LaAg13Al12O26 (R-3) by ML-r2SCAN meta-GGA → formation energy from the elements -2.14 eV/atom
Mo₂SnGe (No. 11) by ML-r2SCAN meta-GGA → formation energy from the elements 0.07 eV/atom